Surrogate-model predictions

Within ML-r2SCAN, the +1 state of I in interstitial configuration in GaSb in F-43m (zinc-blende) is found to have a migration barrier of 1.15 eV.

A complex of nitrogen substituting for oxygen and an interstitial vanadium atom in ZnO was studied in ML-predicted HSE06, where its E_bind for neutral pair from neutral constituents (> 0 is attractive) equals 2.19 eV.

Within ML-HSE06, a complex of a calcium atom occupying an indium site and sulfur replacing an oxygen atom in cubic In2O3 is found to have a binding energy of the +3 complex of 2.25 eV.

A defect pair of vanadium at an interstitial site and substitutional germanium on the gallium site in gallium nitride (GaN) was studied in estimated HSE, where its pairing energy (positive means attraction) for Ge_Ga¹⁺ + vanadium_i¹⁺ → (Ge_Ga–vanadium_i)²⁺ equals -0.37 eV.

The Re_Hf-Te_O pair in polar orthorhombic HfO2 was studied in ML-estimated HSE06 (remark: shallow levels aren't counted), where its position of the +7/+5 level above the VBM equals 0.75 eV.

The N-on-O substitution in the first coordination shell of Ni at an interstitial site in β-Ga2O3 in C2/m was studied in ML-estimated HSE06 (remark: shallow levels aren't counted), where its +3/+2 level, VBM-referenced equals 0.96 eV.

Carbon on the hafnium site paired with an indium atom occupying a hafnium site in HfZrO4 in Pc (an ordered alloy) was studied in surrogate HSE06 (remark: shallow levels aren't counted), where its ε(+1/0) − E_V equals 0.97 eV.

Substitutional zinc on the aluminum sublattice paired with a nitrogen interstitial in wurtzite AlN was studied in ML-HSE06, where its energy released by the reaction Zn_Al(-1) + N_i(+1) → Zn_Al–N_i(0) equals 1.08 eV.

Within ML-HSE06, Nb occupying one Si site and an interstitial Li atom on neighbouring sites in α-quartz SiO2 in P3221 is found to have a fixed-charge binding energy (q = -2) of 0.49 eV.

The Be_Ga-Mn_Ga complex in zinc-blende GaAs was studied in ML-predicted HSE06, where its stabilization energy of the pair in Be_Ga(-1) + Mn_Ga(-1) → Be_Ga–Mn_Ga(-2) equals -0.27 eV.

Within ML-estimated HSE06, a complex of Mn substituting for Ti and the Ti monovacancy at nearest-neighbour separation in anatase TiO2 (remark: shallow levels aren't counted) is found to have a 0/-4 charge-state transition energy above the VBM of 1.9 eV.

The Li_i defect as a nearest neighbour of interstitial Co in c-Si was studied in surrogate HSE06, where its defect-pair binding energy for Co_i(0) + Li_i(+1) → Co_i–Li_i(+1) equals 0.13 eV.

Within ML-HSE06, one Sn atom in place of a host Ga atom adjacent to the Cd-on-In substitution in InGaZnO4 in P2/m (an ordered alloy) is found to have a Fermi-level-dependent binding energy at mid-gap of 0.35 eV.

Within surrogate HSE06, a single W atom replacing B as a nearest neighbour of Zn occupying one B site in BN in F-43m is found to have a binding energy in the neutral charge state of 4.52 eV.

The Se_O-Si_O pair in theta-Al2O3 in C2/m was studied in ML-HSE06 (remark: shallow levels aren't counted), where its ε(0/-1) − E_V equals 4.4 eV.

Vacancy-mediated As_Te (V_Te partner) in the -1 charge state in ZnTe in F-43m (zinc-blende) was studied in ML-estimated HSE06, where its long-range migration barrier equals 2.06 eV.